At the ML-HSE06+SOC level, the GaN/Cd0.1875Zn0.8125O interface (substrate: AlN(0001)) (remark: this method failed a lab check) shows an electron barrier from GaN into Cd0.1875Zn0.8125O of -0.87 eV. According to ML-HSE06+SOC, the AlSb/Hg0.25Zn0.5Cd0.25Te interface (substrate: GaSb(001)) (remark: this method failed a lab check) has an electron barrier from AlSb into Hg0.25Zn0.5Cd0.25Te of -0.52 eV.